| Crystal | Symmetry | Method | Static k value |
|---|---|---|---|
| CsY3Cu2Te6 | C2/m | ML-r2SCAN and r2SCAN+rVV10 | 14.7 |
| K2VOF5 | Cm | ML-r2SCAN and HSE06 | 6.27 |
| CoMnO4 | Pmc21 | ML-r2SCAN+U+rVV10 and HSE06 | 12.6 |
| Sr4CaO5 | P63/mmc | ML-r2SCANh | 15.6 |
| Rb2Si2S5 | C2/c | ML-r2SCANh | 6.30 |
| Ti2Ag6P9Se5 | Fdd2 | ML-HSEsol | 11.8 |
| TeMoO4 | P2/c | ML-r2SCAN+U, with HSE06's ε∞ | 20.8 |
| Be3Ni5O8 | R-3m | ML-r2SCAN+U and HSE06 | 9.8 |
| NaLiP2O6 | C2/c | ML-r2SCAN | 5.49 |
| CaAu2GeSe2P2 | C2 | ML-r2SCAN and r2SCAN+rVV10 | 17.0 |
| ordered AuI0.25Cl0.75 | Pccm | ML-PBEsol+U | 6.50 |
| MnP4 | Cc | ML-r2SCAN | 21.8 |